Surrogate-model predictions

According to surrogate r2SCAN+rVV10, ZrTe(10-11)/HfSe3(10-1) (remark: this method failed a lab check: work of separation) has a work of separation of 2.3 J/m².

According to surrogate r2SCAN+rVV10, C2/c Al2Ge2O7(100) on P-3m1 CaCd2Sb2(0001) has a work of separation of 0.6 J/m².